Surrogate-model predictions

| formula | case | theory | remark | transition level above valence band (-1/-3) [eV] |
|---|---|---|---|---|
| ferroelectric orthorhombic HfO2 | H–Ni defect pair (H_i–Ni_i) | ML-HSE06 | shallow levels aren't counted | 5.46 |